Estimated by a model fitted to DFT

surrogate r²SCAN+rVV10 run on Cmcm ZrSi2(001) on a Fm-3m Pd(111) substrate finished: interfacial work of separation = 4.25 J/m2
surrogate r²SCAN+rVV10 run on C2/m MgMoO4(110) on a P63mc BeO(10-10) substrate finished: interfacial work of separation = 0.72 J/m2
surrogate r²SCAN+rVV10 run on Fm-3m Al(111) on a R-3m RbLaO2(0001) substrate (remark: this method failed a lab check: work of separation) finished: interfacial work of separation = 0.32 J/m2
surrogate r²SCAN+rVV10 run on P6/mmm ScB2(11-20) on a Cmcm Pd3S(001) substrate finished: interfacial work of separation = 3.53 J/m2
surrogate r²SCAN+rVV10 run on Fm-3m Pt(111) on an I-42d AgGaS2(103) substrate (remark: this method failed a lab check: work of separation) finished: interfacial work of separation = 2.3 J/m2
surrogate r²SCAN+rVV10 run on P63/mmc Zr(0001) on P-3m1 MgBr2(0001) (remark: this method failed a lab check: work of separation) finished: interfacial work of separation = 0.39 J/m2
surrogate r²SCAN+rVV10 run on Pmmn Cu3Sn(100) on a Fm-3m Cs2GeF6(111) substrate (remark: this method failed a lab check: work of separation) finished: interfacial work of separation = 0.25 J/m2
surrogate r²SCAN+rVV10 run on Im-3m Cs(110) on an I41md TaAs(101) substrate finished: interfacial work of separation = 1.28 J/m2